Estimates from a network trained on simulations.

Within ML-r2SCAN meta-GGA, PbNb₁₀SiO₁₉ (P6₃) is found to have an effective mass of holes of 7 m_e.

Within ML-r2SCAN meta-GGA, F in Ag at 900 K is found to have a segregation free energy at grain boundaries (ΔF_seg) of -0.6 eV.

Within ML-HSE06 with spin–orbit coupling, Hg₀.₂₅Cd₀.₆₈₇₅Mg₀.₀₆₂₅Te/In₀.₂₅Al₀.₄₃₇₅Ga₀.₃₁₂₅As₀.₀₆₂₅Sb₀.₉₃₇₅ grown on InAs(110) (remark: this method failed a lab check) is found to have a valence band discontinuity ΔE_v (positive if higher in Hg₀.₂₅Cd₀.₆₈₇₅Mg₀.₀₆₂₅Te) of -0.2 eV.

amorphous tantalum lanthanum titanium oxide (Ta₀.₄₇La₀.₃₅Ti₀.₁₈O₂.₀₆) was studied in ML-r2SCAN meta-GGA (remark: a learned potential made the glass), where its zero-frequency dielectric constant equals 22.

Li₆CrO₆ (R-3) was studied in ML-r2SCAN meta-GGA, where its electron band mass equals 5 m_e.

AgY2InP4 (P-1) was studied in ML-r²SCAN+rVV10, where its direction-averaged phonon thermal conductivity of the isotopically pure crystal at 300 K from the Boltzmann transport equation with r2SCAN equals 2.7 W/(m·K).

Within ML-r²SCAN and r²SCAN+rVV10, CsYCdTe₃ (Cmcm) is found to have an ε(0) of 12.

Within ML-r²SCAN with hybrid band edges, the interface between As₀.₆V₀.₄O₂.₅ and GaN (remark: a learned potential made the glass; this method failed a lab check) is found to have an electron injection barrier of 1.0 eV.

The (30-2) facet of Ca₁₃Mg₃GeO₁₈ (P2₁/c) (from the bulk band edges) was studied in ML-HSE06 hybrid DFT, where its VBM depth below vacuum equals 5.1 eV.

Within ML-r2SCAN meta-GGA, Mg3MoN4 (C2) is found to have a shear modulus of 85 GPa.

Bi(0001) on VC(001) (rock salt structure) was studied in ML-r²SCAN+rVV10 (remark: this method failed a lab check), where its interfacial cleavage energy equals 0.6 J m⁻².

Within ML-r²SCAN with HSE06 band edges, a vacancy on the O sublattice in RaSi(PO₄)₂ (C2/m) (in the growth that favours it most) (remark: further charges may be stable) is found to have a ΔH_f (E_F = E_VBM + E_g/2) of 1.5 eV.